LiO2Sc [Pnma], at 300 kelvin by ML-r²SCAN → lattice thermal conductivity κ_pure of isotopically pure material 8.1 W/mK
CrPbRuO6 [P42nm], at 300 K by ML-r²SCAN+U → lattice thermal conductivity κ_pure of isotopically pure material 10.4 W/mK
ThScGaI6 [P21/m], at 300 K by ML-r²SCAN+rVV10 → lattice thermal conductivity κ_pure of isotopically pure material 0.49 W/mK
CrCl3 [C2/m], at 300 K by ML-r²SCAN+U+rVV10 → lattice thermal conductivity κ_pure of isotopically pure material 8.5 W/mK